Surrogate-model predictions

ML-estimated HSE06 gives Ga substituting for Ge and the Ti-on-Ge substitution on neighbouring sites in rutile GeO2 (remark: shallow levels aren't counted) a transition level above valence band (0/-1) of 0.27 eV.

ML-HSE06 predicts that the +1 state of N_O with a neighbouring V_O in monoclinic HfO2 has a long-range migration barrier of 2.34 eV.

ML-estimated HSE06 gives a nearest-neighbor pair of O replacing a Si atom and Ag replacing a Si atom in diamond cubic Si in Fd-3m an association energy for Ag_Si(-1) + O_Si(0) → Ag_Si–O_Si(-1) of 2.46 eV.

ML-r2SCAN gives interstitial Mn atoms with charge +2 in TiO2 in P42/mnm (rutile) a migration barrier of 0.93 eV.

ML-estimated HSE06 gives B on Ge's site next to Ni on Ge's site in germanium a binding energy (positive if they attract) (Fermi level at mid-gap) of -0.05 eV.

estimated HSE06 gives an extra, interstitial O atom beside F in place of one O atom in θ-Al2O3 (remark: shallow levels aren't counted) a transition level above valence band (+2/+1) of 0.25 eV.

surrogate HSE06 predicts that the nearest-neighbour configuration of an interstitial Na atom and La substituting for Zr in HfZrO4 in Pc (an ordered alloy) has a binding energy (positive if they attract) (La_Zr(-1) + Na_i(-1) → La_Zr–Na_i(-2)) of 0.3 eV.

estimated HSE06 predicts that substitutional C on the Mg site with an interstitial Fe atom as its nearest neighbour in rock-salt MgO (remark: shallow levels aren't counted) has a thermodynamic +2/+1 level above the valence band of 3.69 eV.

ML-estimated HSE06 gives the 1NN complex of a vacancy on the Sn sublattice with Br at a site normally held by O in rutile SnO2 a E_B (neutral) of 4.42 eV.

surrogate HSE06 gives indium on the molybdenum site paired with rhenium at a molybdenum site in bulk 2H-MoS2 (remark: shallow levels aren't counted) a location of ε(0/-1) above the valence band edge of 0.05 eV.

ML-HSE06 gives Cu on Ga's site next to a vacancy of Ga in cubic GaP (remark: shallow levels aren't counted) a -4/-5 charge-state transition energy above the VBM of 2.17 eV.

surrogate HSE06 predicts that Be in place of one In atom paired with an In vacancy in bixbyite In2O3 in Ia-3 (remark: shallow levels aren't counted) has a position of the 0/-1 level above the VBM of 1.72 eV.

estimated HSE06 predicts that Ba on the Zr site next to N on the O site in monoclinic ZrO2 has a binding energy (positive if they attract) (Fermi level at mid-gap) of -0.19 eV.

ML-r2SCAN gives As interstitial in charge state +1 in GaN (wurtzite) a migration barrier of 0.97 eV.

ML-HSE06 gives a nearest-neighbor pair of a missing arsenic atom and zirconium in place of one gallium atom in CuAu-I ordered InGaAs2 in P-4m2 (an ordered alloy) (remark: shallow levels aren't counted) a +1/0 charge-state transition energy above the VBM of 0.44 eV.

ML-HSE06 gives As on Ga's site next to a vacancy of Ga in zinc-blende GaAs a pair binding energy (As_Ga(+2) + v_Ga(-1) → As_Ga–v_Ga(+1)) of 0.99 eV.

ML-HSE06 gives Ge on C's site next to interstitial Cu in diamond an energy gain upon Ge_C(0) + Cu_i(-1) → Ge_C–Cu_i(-1) of 0.49 eV.

ML-estimated HSE06 gives the B-on-Be substitution in the first coordination shell of C on the O sublattice in wurtzite BeO a binding energy of the +2 complex of 0.66 eV.

ML-HSE06 predicts that N on O's site next to N on O's site in hexagonal La2O3 in P-3m1 has a neutral binding energy of 0.68 eV.

estimated r2SCAN predicts that the +3 state of Br_i in ZnO (wurtzite) has a hopping barrier for long-range diffusion of 0.95 eV.

estimated HSE06 predicts that germanium replacing a cerium atom paired with zirconium in place of one cerium atom in fluorite CeO2 has a binding energy for Ge_Ce(-2) + Zr_Ce(0) → Ge_Ce–Zr_Ce(-2) of 0.2 eV.

ML-predicted HSE06 gives a nearest-neighbor pair of phosphorus in place of one silicon atom and sodium in place of one silicon atom in zinc-blende SiGe in F-43m (an ordered alloy) a binding energy (positive if they attract) (between neutral defects) of 1.38 eV.

estimated HSE06 predicts that an extra La atom between lattice sites and a single Fe atom replacing La side by side in rhombohedral LaAlO3 in R-3c has an energy lowering upon pairing, Fe_La(-1) + La_i(+1) → Fe_La–La_i(0) of 2.82 eV.

ML-HSE06 predicts that the 1NN complex of Ge substituting for Si with interstitial Be in beta-Si3N4 in P63/m has a binding energy (positive if they attract) (Ge_Si(0) + Be_i(0) → Ge_Si–Be_i(0)) of 1.53 eV.

estimated HSE06 gives a nearest-neighbor pair of a Ga atom occupying a Si site and Au replacing a C atom in 4H-SiC a complex binding energy with E_F at the conduction band's bottom of -0.95 eV.

estimated HSE06 gives Nb on W's site next to Si on W's site in tungstenite (WS2) in P63/mmc a binding energy (positive if they attract) (Nb_W(-1) + Si_W(0) → Nb_W–Si_W(-1)) of -0.04 eV.

estimated HSE06 gives one Si atom in place of a host Al atom next to an extra Li atom between lattice sites in wurtzite AlN a binding energy (attraction positive) for Si_Al(+1) + Li_i(-1) → Si_Al–Li_i(0) of 1.42 eV.

ML-predicted HSE06 predicts that Zn on the Te sublattice adjacent to a single Co interstitial in zinc-blende ZnTe (remark: shallow levels aren't counted) has a ε(+2/+1) above the valence band maximum of 1.46 eV.

ML-predicted HSE06 gives the Ag_Si-Sr_Si complex in α-quartz SiO2 (remark: shallow levels aren't counted) a CBM-referenced depth of ε(0/-1) of 5.77 eV.

ML-r2SCAN gives migration of interstitial F in Y2O3 in Ia-3 (bixbyite, charge +1) a migration barrier of 1.91 eV.

ML-predicted HSE06 predicts that a Na atom occupying a Ca site next to Sn on the Ca site in fluorite CaF2 (remark: shallow levels aren't counted) has a -2/-3 transition level relative to the CBM (downward) of 0.69 eV.

ML-HSE06 gives a complex of a K atom occupying a Zn site and Li substituting for Zn in InGaZnO4 in P2/m (an ordered alloy) (remark: shallow levels aren't counted) a transition level above valence band (+1/0) of 0.56 eV.